Estimated by a model fitted to DFT

According to ML-estimated HSE06, a complex of carbon substituting for oxygen and a chromium atom at an interstitial site in monoclinic HfO2 has a binding energy (positive if they attract) (C_O(-2) + Cr_i(0) → C_O–Cr_i(-2)) of 0.9 eV.